Estimates from a network trained on simulations for real and hypothetical materials

ML-r2SCAN+rVV10 run on CaZr32In4Bi30 in Cmcm finished: bulk elastic modulus = 84 GPa